# ML estimates for real and hypothetical materials (not first-principles results)

formula	symmetry	functional	remark	result
NaZn2BO4	I-42m	ML-DFT (r2SCAN)	-	effective mass of electrons 0.37 mₑ
Sr4PtBi3O14	I4mm	ML-DFT (r2SCAN)	-	rigidity modulus 62 GPa
Au3Cu on a Si(110) substrate, with Sb segregation	-	ML-r2SCAN with HSE06 band edges	this method failed a lab check	electron barrier height 0.48 eV
(110) RbAuSnSe3 surface	C2/m	ML-r2SCAN+rVV10	-	VBM depth below vacuum 5.01 eV
DyYF6	P321	ML-DFT (r2SCAN)	-	E_f -3.92 eV atom⁻¹
Ni2Ag2Sn3	Cmce	ML-DFT (r2SCAN)	-	plasma frequency 4.96 eV
crystalline NbCd/a-ZrO2 interface	-	ML-DFT (r2SCAN)	a learned potential made the glass	rigid work of separation 2.18 J/m^2
amorphous Si66La29Mg5 oxide	-	ML-DFT (r2SCAN)	a learned potential made the glass	predicted band gap (tail states included) 4.52 eV